According to ML-r2SCAN+rVV10 with HSE06 band edges, cubic GaN (100) on an AgCu2PS4 (010) substrate has a valence band offset of GaN with respect to AgCu2PS4 of -1.2 eV.
At the ML-r2SCAN+rVV10 with HSE06 band edges level, ZrGeTe4 (010) on a SnO2 (110) substrate, lattice match 3 shows a valence band offset of ZrGeTe4 with respect to SnO2 of 3.3 eV.
According to ML-r2SCAN+rVV10 with HSE06 band edges, Cc Cu2GeS3(010) on Fm-3m SrO(100), fit 2 has a valence band offset of Cu2GeS3 with respect to SrO of 1.3 eV.
According to ML-r2SCAN+rVV10 with HSE06 band edges, Sr3SiO5 (101) on a CdP2 (100) substrate, lattice match 2 has a valence band offset of Sr3SiO5 with respect to CdP2 of -1.8 eV.
According to ML-r2SCAN+rVV10 with HSE06 band edges, F-43m CdS(100) on F-43m InAs(100), fit 3 has a valence band offset of CdS with respect to InAs of -1.2 eV.
According to ML-r2SCAN+rVV10 with HSE06 band edges, tetragonal PbTiO3 (100) on a Mg2Sn (111) substrate has a valence band offset of PbTiO3 with respect to Mg2Sn of -3.0 eV.
According to ML-r2SCAN+rVV10 with HSE06 band edges, CeO2 (110) on a Si (110) substrate has a valence band offset of CeO2 with respect to Si of -2.3 eV.
According to ML-r2SCAN+rVV10 with HSE06 band edges, ZrGeTe4 (010) on a ScPtSb (110) substrate has a valence band offset of ZrGeTe4 with respect to ScPtSb of -0.6 eV.
At the ML-r2SCAN+rVV10 with HSE06 band edges level, F-43m ZnSe(110) on P-3m1 BaMg2P2(0001) shows a valence band offset of ZnSe with respect to BaMg2P2 of -0.3 eV.
At the ML-r2SCAN+rVV10 with HSE06 band edges level, SrWO4 (001) on a rhombohedral GeTe (11-20) substrate shows a valence band offset of SrWO4 with respect to GeTe of -4.0 eV.
According to ML-r2SCAN+rVV10 with HSE06 band edges, P-4m2 InGaSb2(100) [zincblende (110)] on I4mm BaSrTi2O6(100) [perovskite (110)] has a valence band offset of InGaSb2 with respect to BaSrTi2O6 of 3.2 eV.
At the ML-r2SCAN+rVV10 with HSE06 band edges level, Ca4Sb2O (001) on a WSe2 (0001) substrate, lattice match 2 shows a valence band offset of Ca4Sb2O with respect to WSe2 of 1.0 eV.
At the ML-r2SCAN+rVV10 with HSE06 band edges level, InP (110) on a MgSiN2 (010) substrate shows a valence band offset of InP with respect to MgSiN2 of 1.6 eV.
According to ML-r2SCAN+rVV10 with HSE06 band edges, Cu2ZnSnSe4 (100) on a Si (110) substrate, lattice match 4 has a valence band offset of Cu2ZnSnSe4 with respect to Si of -0.1 eV.
According to ML-r2SCAN+rVV10 with HSE06 band edges, Li2Se (111) on a LiAlSi (110) substrate has a valence band offset of Li2Se with respect to LiAlSi of -2.0 eV.
According to ML-r2SCAN+rVV10 with HSE06 band edges, ZnTe (111)B on a Ta3N5 (001) substrate has a valence band offset of ZnTe with respect to Ta3N5 of 0.8 eV.